Approximate values from a learned model for known or invented materials (not first-principles results):

formula  space group  case  theory  lattice thermal conductivity without isotope scattering [W/(m·K)]
BeO  F-43m  at 300 K  ML-r²SCAN  323